Estimated by a model fitted to DFT

{"formula": "theta-aluminum oxide", "case": "complex formed by a Na atom occupying an Al lattice site and the H interstitial (Na_Al–H_i)", "xc": "ML-estimated DFT-HSE06", "binding energy (positive if they attract) (Na_Al(0) + H_i(+1) → Na_Al–H_i(+1)) [eV]": 0.87}
{"formula": "c-silicon", "case": "complex formed by the Cr interstitial and the Fe interstitial (Cr_i–Fe_i)", "xc": "surrogate DFT-HSE06", "binding energy (positive if they attract) (Cr_i(0) + Fe_i(0) → Cr_i–Fe_i(0)) [eV]": 0.56}
{"formula": "wurtzite gallium nitride", "sg": "P6_3mc, #186", "case": "complex formed by a C atom occupying a Ga lattice site and a Hf atom occupying a Ga lattice site (C_Ga–Hf_Ga)", "xc": "ML-DFT-HSE06", "binding energy (positive if they attract) (C_Ga(+1) + Hf_Ga(+1) + 2 e⁻ → C_Ga–Hf_Ga(0)) [eV]": 0.73}
{"formula": "4H-silicon carbide", "sg": "P6_3mc, #186", "case": "complex formed by a Cl atom occupying a C lattice site and a F atom occupying a C lattice site (Cl_C–F_C)", "xc": "ML-estimated DFT-HSE06", "binding energy (positive if they attract) (Fermi level at mid-gap) [eV]": 0.32}